Estimated by a model fitted to DFT

Within ML-predicted r2SCAN+rVV10, P6/mmm HfB2(0001) on P63/mmc InSe(0001) (remark: this method failed a lab check: work of separation) is found to have an interface separation energy of 2.26 J/m².
Within ML-predicted r2SCAN+rVV10, P-3m1 Ti2O(01-11) on Pnma GeSe(100) (remark: this method failed a lab check: work of separation) is found to have an interface separation energy of 1.82 J/m².
P213 PdGa(110) on Pca21 ZrO2(100) was studied in ML-predicted r2SCAN+rVV10 (remark: this method failed a lab check: work of separation), where its interface separation energy equals 0.98 J/m².
I-42m Cu2WS4(001) on Fdd2 Ag2O3(010) was studied in ML-predicted r2SCAN+rVV10, where its interface separation energy equals 0.85 J/m².